Estimates, from a fitted model

# ML-estimated bulk modulus B [GPa]; ML-estimated temperature of fusion [K]
SiBi2: 39, 645
CsAlSe2: 16, 1139
Hg2Re2O7: 150, 1304
CuNiO2: 150, 1690
PbI2O6: 40, 814
Zn0.01Ga0.99N: 200, 2349
NaCaNi2Br7: 20, 875
Co3As: 150, 1270
BaCeTe3: 36, 1516
MgYb2: 24, 920
HCr(SiO3)2: 100, 1562
NiRhP: 200, 1570
EuRuGe3: 80, 1340
K9Cd2Bi6I4Br27: 15, 753
Hf9S4Mg0.8Al0.2O0.84: 140, 2143
Ca0.9Yb1.1CoO4: 150, 1898